Learned estimates of DFT results for real and hypothetical materials (not calculations)

crystal	symmetry	method	ZPE [meV atom⁻¹]
Rb2Mn3O4	C2/c	ML-r2SCAN+U	45.9
Cu2SiO4	I4_1/amd	ML-r2SCAN	80